Rough figures, taken from calculations and perturbed at random

* GaAs (F-43m), interstitial Ni atoms carrying total charge 0, zinc-blende: approximate HSE06 migration barrier (in all three dimensions) 0.34 eV
* HfO2, S_int carrying total charge +2, monoclinic: approximate HSE06 energy barrier for diffusion (excluding formation) (within the (1 0 0) plane) 2.8 eV
* alpha-Al2O3, F on O's site: approximate HSE06 +1/-1 thermodynamic level (from VBM) 7.89 eV
* Si2N2O (Cmc21), B on Si's site next to a vacancy of O: approximate HSE06 transition level for +1/0 relative to the VBM 2.9 eV
* 4H-SiC, pair made of a substitutional vanadium impurity at the Si site and a substitutional P impurity at the Si site: approximate HSE E_bind for n-type limit, EF = Ec (positive means attraction) 0.44 eV
* wurtzite AlN, complex of boron substituting for aluminum and a gallium atom occupying an aluminum site: approximate HSE06 fixed-charge binding energy for B_Al(+1) + Ga_Al(0) → B_Al–Ga_Al(+1) 0.21 eV
* Si, Ni interstitial in the 0 charge state, diamond-cubic: approximate r2SCAN migration energy (in all three dimensions) 0.58 eV
* alpha-quartz SiO2 (P3221), S in place of one O atom next to a missing O atom: approximate HSE06 (remark: S_O–v_O(-2) has rearranged away from the named sites; the host may rearrange around S_O–v_O(-2)) transition level above valence band (-1/-2) 8.22 eV
* SnO, +2 state of mobile interstitial Mo, tetragonal, unpaired electrons: 2: approximate r2SCAN (remark: The search reached its limit of time before it had tried every likely hop, so a lower path is likelier than usual) activation energy for migration (within the (0 0 1) plane) 1.48 eV
* rutile SnO2 (P42/mnm), complex of In on the Sn sublattice and an empty O lattice site at nearest-neighbour separation: approximate HSE06 complex binding energy, In_Sn(-1) + v_O(+2) → In_Sn–v_O(+1) 0.95 eV
* InGaZnO4 (P2/m), vacancy of Zn next to a vacancy of Zn, an ordered alloy: approximate HSE06 (remark: v_Zn–v_Zn(-4) may not be converged; v_Zn–v_Zn can rearrange into a lower defect) Fermi-level-dependent binding energy at the conduction band's bottom -1.02 eV
* Ti (P63/mmc), F migration by the interstitial mechanism, hcp: approximate r2SCAN hopping barrier for long-range diffusion (in all three dimensions) 1.63 eV